Machine-learning estimates, not calculations

* monoclinic hafnium oxide [P21/c, monoclinic], Mo–vacancy complex (MoHf–VO): surrogate HSE06 binding energy (positive if they attract) (Mo_Hf(+1) + v_O(+2) → Mo_Hf–v_O(+3)) -0.26 eV
* monoclinic zirconia [P21/c, monoclinic], In–N complex (In_Zr–N_i): ML-estimated HSE06 binding energy (positive if they attract) (Fermi level at the conduction band's bottom) -0.27 eV
* monoclinic IGZO [P2/m, monoclinic], Be–Mg complex (BeZn–MgZn), ordered alloy structure: surrogate HSE06 binding energy (positive if they attract) (Be_Zn(+1) + Mg_Zn(0) → Be_Zn–Mg_Zn(+1)) 0.03 eV
* α-quartz silica [P3221, trigonal], Al–Li complex (Al_Si–Li_i): ML-HSE06 binding energy (positive if they attract) (Al_Si(-1) + Li_i(+1) → Al_Si–Li_i(0)) 1.28 eV
* c-boron arsenide, La–Cr complex (La_B–Cr_i): ML-estimated HSE06 binding energy (positive if they attract) (Fermi level at the valence band's top) 0.35 eV
* wurtzite GaN [P63mc], Hf on Ga's site next to Li on Ga's site: surrogate HSE06 binding energy (positive if they attract) (Fermi level at mid-gap) 1.19 eV
* c-silicon, substitutional vanadium impurity next to H in an interstitial position: estimated HSE06 binding energy (positive if they attract) (vanadium_Si(+1) + H_i(+1) → vanadium_Si–H_i(+2)) 0.11 eV
* diamond (carbon), B–Pd complex (BC–PdC): ML-estimated HSE06 binding energy (positive if they attract) (B_C(-1) + Pd_C(-2) → B_C–Pd_C(-3)) -1.78 eV
* rutile tin dioxide, N–N complex (NO–NO): estimated HSE06 binding energy (positive if they attract) (Fermi level at mid-gap) 1.19 eV
* monoclinic HZO [Pc, monoclinic], Li–Cr complex (Li_Zr–Cr_i), ordered alloy structure: surrogate HSE06 binding energy (positive if they attract) (between neutral defects) 7.66 eV
* bixbyite indium oxide [Ia-3, cubic], In–P complex (InO–PIn): surrogate HSE06 binding energy (positive if they attract) (Fermi level at mid-gap) 0.17 eV
* zinc-blende gallium arsenide [F-43m, cubic], Hf–Sc complex (HfGa–ScGa): ML-estimated HSE06 binding energy (positive if they attract) (Fermi level at mid-gap) 0.04 eV
* corundum (alumina), Cl–H complex (Cl_i–H_i): estimated HSE06 binding energy (positive if they attract) (Cl_i(-1) + H_i(+1) → Cl_i–H_i(0)) 1.77 eV
* 4H-silicon carbide [P63mc, hexagonal], vacancy–Li complex (V_Si–Li_i): ML-predicted HSE06 binding energy (positive if they attract) (v_Si(-1) + Li_i(+1) → v_Si–Li_i(0)) 2.43 eV
* wurtzite zinc oxide [P63mc, hexagonal], Fe–Zn complex (Fe_Zn–Zn_i): ML-estimated HSE06 binding energy (positive if they attract) (Fe_Zn(+1) + Zn_i(+2) → Fe_Zn–Zn_i(+3)) -0.67 eV
* 2H-aluminum nitride, Fe–H complex (Fe_Al–H_i): ML-estimated HSE06 binding energy (positive if they attract) (Fe_Al(0) + H_i(-1) → Fe_Al–H_i(-1)) 0.58 eV